According to ML-r²SCAN, ordered Ba0.5Sr0.5O2 (P2_1/m) has an effective mass of holes of 2.80 m_e.
At the ML-r2SCAN+rVV10 with HSE06 band edges level, a HfTe2 (0001)/hexagonal CdS (11-20) Schottky contact (remark: this method failed a lab check) shows a barrier height ΦBn of 0.66 eV.
According to ML-r²SCAN, a LiNRu7(0001) slab (P-3m1) has an E_vac − EF of 2.93 eV.
At the ML-r2SCAN+rVV10 level, the neutral N vacancy in C4H6O2N4 (Cmcm) (N-rich) shows an energy of formation of 2.45 eV.
At the ML-r²SCAN level, the scandium–niobium anti-site defect pair in Nb4Sc3 (P6/mmm) (charge: 0) shows a total energy change on exchanging the positions of two nearby atoms of 0.20 eV.
At the ML-r2SCAN+rVV10 level, non-crystalline In9Na26Te65 (remark: a learned potential made the glass) shows a formation energy of -0.30 eV atom⁻¹.
At the ML-r²SCAN level, S32Si17 (Imm2) shows a formation enthalpy of -0.68 eV atom⁻¹.
At the ML-r²SCAN level, an Al2Be2MgN4(100) slab (P4/m) shows an E_surf of 1.55 J m⁻².
According to ML-r²SCAN, AsO3Sc (Pnma) (temperature: 300) has a r2SCAN-BTE orientationally averaged lattice thermal conductivity at room temperature in the isotopically pure limit of 7.0 W/m·K.
At the ML-r²SCAN level, a ScPt contact to 3C-SiC (110) shows an interface energy per unit area of 1.62 J m⁻².
According to ML-r²SCAN, Al4GaPd3Rh3Sr2 (Pm) has a free-carrier plasma frequency of 3.92 eV.
At the ML-r²SCAN level, Mg3Cu (R-3m) shows a room-temperature resistivity of 6.8 micro-ohm cm.
According to ML-r2SCAN+rVV10, non-crystalline Ge35S8Se21Te36 (remark: a learned potential made the glass) has a Young's modulus E of 21.1 GPa.
At the ML model of a dielectric-dependent hybrid + SOC level, the PbZr0.75Hf0.25O3/Ba0.5Pb0.5SnO3 interface, strained to SrZrO3 (001) (remark: this method failed a lab check) shows a conduction-band offset (Ba0.5Pb0.5SnO3 minus PbZr0.75Hf0.25O3) of -1.25 eV.
According to ML-HSE06 + SOC, the InP/In0.625Al0.375As interface, strained to In0.55Ga0.45As (001) (remark: this method failed a lab check) has a conduction-band offset (In0.625Al0.375As minus InP) of 0.05 eV.
At the ML-r2SCAN+rVV10 with HSE06 band edges level, monolayer HfSe2 on NiAl(110) (remark: this method failed a lab check) shows a barrier height ΦBn of 0.24 eV.
At the ML-r²SCAN level, Pd3Hf on amorphous HfO2 with 7 O/nm² between them (remark: a learned potential made the glass) shows a work of separation with slabs frozen at the interface geometry of 3.92 J m⁻².
At the ML-r2SCAN+rVV10 with HSE06 band edges level, YOF (0001) covered by Rb2TeCl6 (110) shows a valence-band offset (Rb2TeCl6 minus YOF) of 0.31 eV.
At the ML-r²SCAN level, As8Mg15N24Sn (P1) shows a r2SCAN-BTE orientationally averaged lattice thermal conductivity at room temperature in the isotopically pure limit of 17.6 W/m·K.
According to ML-HSE06 + SOC, In0.3125Ga0.6875As/In0.5Al0.25Ga0.25As on InP(001) (remark: this method failed a lab check) has a conduction-band offset (In0.5Al0.25Ga0.25As minus In0.3125Ga0.6875As) of 0.22 eV.
At the ML-r2SCAN+rVV10 with HSE06 band edges level, Cu-site Nd in Cu2GeMgTe4 (I-42m) (remark: further charges may be stable; 4f levels left out) shows a transition level ε(1+/0) measured from the VBM of 0.59 eV.
At the ML-r2SCAN+rVV10 with HSE06 band edges level, the Rh (100)/monolayer WSSe (S side down) contact (remark: this method failed a lab check) shows a barrier height ΦBn of 0.80 eV.
According to ML-r2SCAN+U, MoO6Y3 (R-3) (remark: without LO-TO splitting) has a highest Γ-point phonon frequency of 633 1/cm.
According to ML-r2SCAN+rVV10 with HSE06 band edges, CaMg2As2 (0001) covered by Na2O (111), coincidence cell 2 has a valence-band offset (Na2O minus CaMg2As2) of -2.43 eV.